Estimates for ideal, clean interfaces

P43212 Cu2S (101) on P4/nmm LaCuOS (001)
functional: estimated r²SCAN+rVV10
work of separation: 1.25 J/m²

P4/mmm FePt (001) on Pm-3m FeCo (110)
functional: estimated r²SCAN+rVV10
work of separation: 5.16 J/m²

Fm-3m Al (111) on Pnma TiB (101)
functional: estimated r²SCAN+rVV10
work of separation: 3.63 J/m²

Fm-3m Co2FeAl (111) on Pm-3m LaB6 (111)
functional: estimated r²SCAN+rVV10
work of separation: 2.7 J/m²

I4/m Ti4O5 (100) on Fm-3m Xe (100)
functional: estimated r²SCAN+rVV10
remark: this method failed a lab check: work of separation
work of separation: 0.29 J/m²

Pm-3n Nb3Sn (110) on R-3m B6As (10-11)
functional: estimated r²SCAN+rVV10
remark: this method failed a lab check: work of separation
work of separation: 5.2 J/m²

Fm-3m Ir (100) on Pm-3m YZn (100)
functional: estimated r²SCAN+rVV10
work of separation: 4.99 J/m²

P63/mmc Pt2B(0001) on Im-3m K(111)
functional: estimated r²SCAN+rVV10
work of separation: 1.66 J/m²

F-43m BeTe (110) on P-43m Cu3TaS4 (110)
functional: estimated r²SCAN+rVV10
work of separation: 0.74 J/m²

P-3m1 Ta2C (0001) on Fm-3m NaF (100)
functional: estimated r²SCAN+rVV10
remark: this method failed a lab check: work of separation
work of separation: 0.42 J/m²

Pnma TiB (210) on Fm-3m LaH2 (110)
functional: estimated r²SCAN+rVV10
work of separation: 1.75 J/m²

P63/mmc Mg (0001) on P213 ZrOS (100)
functional: estimated r²SCAN+rVV10
remark: this method failed a lab check: work of separation
work of separation: 1.3 J/m²